Estimates, from a fitted model

Each compound, then its ML-estimated bandgap [electron volts]
Ga2FeTe4 is 0.99
KTa0.05V0.95TeO5 is 2.80
Tl0.32Bi2Se1.92S1.08 is 0.43
Li3Ga3Si0.95Ge0.05Se8 is 2.91
CsScSe2 is 2.38
AlAs0.63Sb0.37 is 1.73
MnTa0.8Nb1.2O6 is 2.51
CsPb0.37Sn0.63I3 is 1.31
CsTaMoO6 is 3.25
Sr3CuP19 is 1.39
KEuMnS4 is 1.05
Rb0.75Ag0.18Cu0.02InTe2 is 1.26
Cd0.97Ga0.03O is 2.64
TlAgTe1.8Se0.2 is 0.29
Na0.9Cu0.1AgS is 1.67
K2.4Cs0.6SbTe3 is 1.63